Estimates, from a fitted model

# ML-estimated volume per atom [Å³]; ML-estimated Debye temperature [K]
Rb3Te2I9 44, 110
CaAlBi3O7 14.7, 302
Immm Ce2MnO3 14.9, 365
Rb2NaGaP2 28, 232
Pnma GeH8Cs2AgF6 14.2, 190
Sr2O(SeO4) 15.0, 345
Fe(OTa)3 12.4, 372
Ca2NbReO6 12.0, 486
SrNaSbSe3 28, 192
Cs3ErBr6 42, 118
Pm-3m Yb0.92Nd0.08Pd3 16.5, 245
Ga6H10TiO3 12.6, 297
C2/c SP4 22, 261
NaBi2IrO6 13.5, 279
CsAl3H8 14.2, 344
Cr3Co2H5Si5N2O12 11.4, 512
Ba5MnIr2O11 15.3, 299
BrCClO 23, 141
In5Rh3 18.7, 267
YbAgTe2 28, 162
H3Ta0.05Ir0.95N3As2O2 12.0, 301
NH4Be2(BO3)Cl2 11.3, 431
KDyF4 15.4, 317
NaEu2CI3N2 27, 161